{"formula": "Ag2BaSnS4(001)/Hf(10-10)", "xc": "ML-r2SCAN+rVV10", "remark": "this method failed a lab check", "work of separation [J/m²]": 2.98}
{"formula": "P4/mmm TiAl(101) on I4/mcm Zr2Ni(211)", "xc": "ML-r2SCAN+rVV10", "remark": "this method failed a lab check", "work of separation [J/m²]": 3.68}
{"formula": "P63/mmc WSe2(0001) on P-3m1 CaMg2N2(0001)", "xc": "ML-r2SCAN+rVV10", "remark": "this method failed a lab check", "work of separation [J/m²]": 0.52}
{"formula": "Mg2Ge(110)/KBr(100)", "xc": "ML-r2SCAN+rVV10", "remark": "this method failed a lab check", "work of separation [J/m²]": 0.35}
{"formula": "PtSe2(0001)/LaAsTe(101)", "xc": "ML-r2SCAN+rVV10", "remark": "this method failed a lab check", "work of separation [J/m²]": 0.46}
{"formula": "α-W(111)/BiGaO3(001)", "xc": "ML-r2SCAN+rVV10", "remark": "this method failed a lab check", "work of separation [J/m²]": 2.34}
{"formula": "Fm-3m NbN(100) on R-3c Al2O3(11-23)", "xc": "ML-r2SCAN+rVV10", "remark": "this method failed a lab check", "work of separation [J/m²]": 1.63}
{"formula": "TaSb2(10-1)/t-ZrO2(001)", "xc": "ML-r2SCAN+rVV10", "remark": "this method failed a lab check", "work of separation [J/m²]": 0.41}
{"formula": "β-MoTe2(001)/Rh(110)", "xc": "ML-r2SCAN+rVV10", "remark": "this method failed a lab check", "work of separation [J/m²]": 1.95}
{"formula": "Sb2Se3(100)/PbF2(111), coincidence cell 3", "xc": "ML-r2SCAN+rVV10", "remark": "this method failed a lab check", "work of separation [J/m²]": 0.28}
{"formula": "F-43m AlSb(110) on P63/mmc Be(0001)", "xc": "ML-r2SCAN+rVV10", "remark": "this method failed a lab check", "work of separation [J/m²]": 1.30}
{"formula": "GaP(110)/Pd3Sn(100)", "xc": "ML-r2SCAN+rVV10", "remark": "this method failed a lab check", "work of separation [J/m²]": 2.51}